Wherever a method is named below, the value is a machine-learned estimate of what it would give, not a calculation or measurement. Some random noise has been added.

Density functional theory with ML-predicted r2SCAN puts the work of separation after relaxation for paratellurite-type TeO2(101) covered first with 0.30 ML of N and then with Ag(001) (remark: not checked against measurements) at about 0.41 J/m².
Property: interfacial work of separation (both surfaces relaxed, impurity retained by the one that binds it more strongly); system: an interface holding 0.25 ML of P between Ru(0001) and Nb2O5(111) (B-type pentoxide structure) (remark: not checked against measurements); ML-predicted r2SCAN value: 0.01 J/m².
For Pt(111) deposited over O at 10.7 atoms per nm² on pseudobrookite-type Ta3N5(110) (remark: this method failed its lab check), ML-predicted r2SCAN+rVV10 gives the work of separation after relaxation as about 1.6 J/m².
For Co(0001) bonded to B-type pentoxide-type Ta2O5(100) with H at 6.2 atoms per nm² in between (remark: this method failed a lab check: a work of adhesion's change between two substrates), the relaxed adhesion energy (work per area to split the interface, minimized over which surface keeps the impurity) expected from ML-predicted r2SCAN+rVV10 is about 0.83 J/m².
Note on the Au(001)/zircon-type ZrSiO4(101) boundary decorated with H at 0.91 monolayer coverage (remark: not checked against measurements): film-substrate work of separation (including relaxation, with the impurity remaining on the surface where it is more stable) with ML-predicted r2SCAN is about 0.07 J/m2.
We consider the Cr(110)/rock salt-type MgO(110) junction incorporating 1/2 ML of F (remark: this method failed a lab check: a work of adhesion's change between two substrates), for which the ML-predicted r2SCAN+rVV10 relaxed adhesion energy (work per area to split the interface, minimized over which surface keeps the impurity) is about 1.7 J/m2.
For Ga(010) bonded to VN(110) (rock salt structure) with 1.7 B atoms per square nanometre in between (remark: this method has passed no lab check, and failed one on pairs that react), ML-predicted r2SCAN+rVV10 gives the impurity-modified work of separation as 2.22 J/m².
For reference, the ML-predicted r2SCAN interfacial work of separation (both surfaces relaxed, impurity retained by the one that binds it more strongly) for TiN(001) on ZrO2(-111) (baddeleyite structure) with 3.4 atoms of O per square nanometre where the two meet (remark: not checked against measurements) is about 1.39 J/m2.
The ML-predicted r2SCAN number for the relaxed separation work of In(101) in contact with rock salt-type ZrC(110) across an interface containing 4.8 atoms of N per square nanometre (remark: not checked against measurements) is about 0.7 J/m².
Note on the Au(111)/fluorite-type NiSi2(110) boundary decorated with 8.6 atoms/nm² of S (remark: not checked against measurements): relaxed separation energy per unit area with ML-predicted r2SCAN is 0.21 J/m2.
For the Cd(0001)/B-ended aluminium diboride-type HfB2(0001) interface after the addition of 0.92 ML of O (remark: this method has passed no lab check, and failed one on pairs that react), ML-predicted r2SCAN+rVV10 gives the work of adhesion (energy per area to part the interface into relaxed surfaces, leaving the impurity where the energy is lower) as 0.9 J/m2.
We report the ML-predicted r2SCAN+rVV10 relaxed separation work (lower of the values for leaving the impurity on the film or on the substrate) for the interface between Pt(111) and PtCoO2(01-12) (delafossite structure) containing 8.7 H atoms per square nanometre (remark: this method has passed no lab check, and failed one on pairs that react) as 1.5 J/m².
ML-predicted r2SCAN+rVV10 separation energy per unit area (after relaxation, impurity kept on the side that minimizes the energy) for Os(0001) deposited over 10.5 atoms of Cr per square nanometre on Ni2Si(210) (Co2Si structure) (remark: this method has passed no lab check, and failed one on pairs that react): about 4.33 J/m².
In ML-predicted r2SCAN, the relaxed interfacial work of separation associated with Cu(111)/anti-anatase-type Mo2N(001) with 9.2e14 Cl atoms per square centimetre between film and substrate (remark: not checked against measurements) is about 0.5 J/m2.
Applied to a layer of Ir(111) on a substrate of ZnO(10-10) (wurtzite structure) with N at 1/3 monolayer coverage sandwiched between them (remark: not checked against measurements), ML-predicted r2SCAN gives the relaxed separation work (lower of the values for leaving the impurity on the film or on the substrate) as about 0.64 J/m².
For Cd(0001) deposited over C at 0.58 monolayer coverage on tetragonal zirconia-type HfO2(001) (remark: not checked against measurements), the work of separation (relaxed separated slabs minus the joined interface, per unit area, with the impurity on its preferred side) at the ML-predicted r2SCAN level of theory is 0.2 J/m2.
Our ML-predicted r2SCAN estimate of the work of separation (relaxed, with the impurity staying on whichever surface gives the lower energy) for a film of Co(0001) on Ta-ended TaN(10-11) (tungsten carbide structure) with H impurities at 1.3e15 cm⁻² at the interface (remark: not checked against measurements) is 3.0 J/m2.
